Estimated by a model fitted to DFT

- R-3c Ni3C(11-23) on Pm-3n W(100): ML-estimated r²SCAN+rVV10 work of separation (WoS) 5.51 J/m²
- Cmc21 Bi2GeO5(100) on P42/nmc HfO2(100): ML-estimated r²SCAN+rVV10 work of separation (WoS) 1.89 J/m²
- SeO2(100) grown on ZrSe3(001): ML-estimated r²SCAN+rVV10 work of separation (WoS) 0.15 J/m²
- HfSi(111) (FeB type) with a Cr(110) overlayer: ML-estimated r²SCAN+rVV10 (remark: this method has passed no lab check, and failed one on pairs that react) interfacial cleavage energy 3.6 J/m²